Machine-learning estimates, not calculations

We ran ML-predicted r²SCAN+rVV10 on F-43m BP(110) on a F-43m BeSe(110) substrate and found that its interface separation energy is 0.75 J m⁻².
We ran ML-predicted r²SCAN+rVV10 on Pm-3m MgAg(110) on Ibam Ti6Ge5(010) and found that its interface separation energy is 1.93 J m⁻².
When Pnnm Pd$_2$B(110) on a Pnma Ca$_3$SiO(001) substrate is calculated with ML-predicted r²SCAN+rVV10 (remark: this method failed a lab check: work of separation), the interface separation energy is 2.41 J m⁻².
We ran ML-predicted r²SCAN+rVV10 on Cmcm VB(001) on a P6/mmm VB$_2$(10-12) substrate and found that its interface separation energy is 4.38 J m⁻².
We ran ML-predicted r²SCAN+rVV10 on Pm-3m HfRu(110) on a P3$_1$12 V$_6$C$_5$(0001) substrate and found that its interface separation energy is 4.81 J m⁻².
When P6$_3$/mmc Ti$_2$InN(0001) on an Im-3m Ta(110) substrate is calculated with ML-predicted r²SCAN+rVV10, the interface separation energy is 5.05 J m⁻².
When Fd-3m LaPt$_2$(110) on a Fm-3m Co$_2$FeAl(110) substrate is calculated with ML-predicted r²SCAN+rVV10, the interface separation energy is 3.29 J m⁻².
When P-3m1 Tm$_2$O$_2$S(0001) on an I4/mmm Ca$_2$ZnN$_2$(110) substrate is calculated with ML-predicted r²SCAN+rVV10, the interface separation energy is 0.86 J m⁻².
When Cmcm NbB(001) on I4/mmm VNi3(112) is calculated with ML-predicted r²SCAN+rVV10, the interface separation energy is 4.93 J m⁻².
When F-43m NiMnSb(111) on a Pnma Cs$_2$S(101) substrate is calculated with ML-predicted r²SCAN+rVV10 (remark: this method failed a lab check: work of separation), the interface separation energy is 0.69 J m⁻².
We ran ML-predicted r²SCAN+rVV10 on P-3m1 ZrTe$_2$(0001) on a Fm-3m Fe$_3$Si(111) substrate and found that its interface separation energy is 2.15 J m⁻².
When P4/mbm V$_3$B$_2$(110) on a P6$_3$/mmc Zn(0001) substrate is calculated with ML-predicted r²SCAN+rVV10, the interface separation energy is 3.5 J m⁻².
When I4/mmm Bi$_2$O$_2$Te(103) on a Pm-3m BaSnO$_3$(110) substrate is calculated with ML-predicted r²SCAN+rVV10, the interface separation energy is 1.14 J m⁻².
When P6/mmm HfB$_2$(10-11) on a Fm-3m HoAs(100) substrate is calculated with ML-predicted r²SCAN+rVV10, the interface separation energy is 1.76 J m⁻².
When P4/mmm Sr$_2$Nb$_5$O$_9$(001) on a Pm-3m ThRh$_3$(111) substrate is calculated with ML-predicted r²SCAN+rVV10, the interface separation energy is 1.86 J m⁻².
When Cmcm Gd$_3$NbO$_7$(111) on an I-42d ZnCN$_2$(110) substrate is calculated with ML-predicted r²SCAN+rVV10, the interface separation energy is 1.4 J m⁻².
We ran ML-predicted r²SCAN+rVV10 on Fm-3m Au(111) on an I4/mmm Pt$_2$Si(101) substrate and found that its interface separation energy is 2.34 J m⁻².
When I4/mcm Pt$_3$Ge(101) on an Im-3m Fe(111) substrate is calculated with ML-predicted r²SCAN+rVV10, the interface separation energy is 4.02 J m⁻².
We ran ML-predicted r²SCAN+rVV10 on Fm-3m NbN(100) on a Cmcm TaB(010) substrate and found that its interface separation energy is 3.63 J m⁻².
When I-42m Cu2WS4(001) on Fm-3m Na2S(111) is calculated with ML-predicted r²SCAN+rVV10, the interface separation energy is 0.25 J m⁻².
We ran ML-predicted r²SCAN+rVV10 on Pm-3m ErMg(100) on P4/nmm WO3(001) (remark: this method failed a lab check: work of separation) and found that its interface separation energy is 4.49 J m⁻².
We ran ML-predicted r²SCAN+rVV10 on I4/mmm Y2BiO2(101) on Fm-3m NdSe(100) and found that its interface separation energy is 1.06 J m⁻².
We ran ML-predicted r²SCAN+rVV10 on Pnnm PtGe$_2$(010) on a Pm-3m TbMg(100) substrate and found that its interface separation energy is 2.98 J m⁻².
When Fd-3m YRh$_2$(100) on an I4$_1$/amd TiO$_2$(112) substrate is calculated with ML-predicted r²SCAN+rVV10 (remark: this method failed a lab check: work of separation), the interface separation energy is 2.25 J m⁻².